Machine-learning estimates, not calculations

Pd13Te3(111) (Fd-3m)/BN(111)B (F-43m); ML-estimated r2SCAN+rVV10 (remark: this method failed a lab check: work of separation); ideal work of separation (W_sep) 2.6 J/m^2
CaAl4O7(110) (C2/c)/BaCu2Se2(001) (Pnma); ML-estimated r2SCAN+rVV10; ideal work of separation (W_sep) 1.4 J/m^2
BaZnF4(010) (Cmc2_1)/PbS(100) (Fm-3m); ML-estimated r2SCAN+rVV10; ideal work of separation (W_sep) 0.5 J/m^2
TaB2(10-11) (P6/mmm)/Zn2SnO4(100) (Imma) [spinel (110)]; ML-estimated r2SCAN+rVV10 (remark: this method failed a lab check: work of separation); ideal work of separation (W_sep) 1.9 J/m^2
P21/m HfSe3(001) on C2/c ZnSiO3(100); ML-estimated r2SCAN+rVV10; ideal work of separation (W_sep) 0.4 J/m^2
V(111) (Im-3m)/YPt2(111) (Fd-3m); ML-estimated r2SCAN+rVV10; ideal work of separation (W_sep) 4.4 J/m^2
Ca2SnO4(010) (Pbam)/RuSi(100) (P2_13); ML-estimated r2SCAN+rVV10; ideal work of separation (W_sep) 1.8 J/m^2
Hf(10-11) (P6_3/mmc)/KI(100) (Fm-3m); ML-estimated r2SCAN+rVV10 (remark: this method failed a lab check: work of separation); ideal work of separation (W_sep) 0.5 J/m^2